Calculated results with some random noise added

monoclinic hafnium dioxide in P2₁/c, O vacancy next to Hf-site Zr by approximate HSE -> E_bind (energy released on pairing) for (Zr_{Hf}–V_{O})′ formed from Zr_{Hf}× + V_{O}′ 0.31 eV
wurtzite gallium(III) nitride, H interstitial next to Ga-site Cd by approximate HSE -> E_bind (energy released on pairing) for EF at the CBM 0.77 eV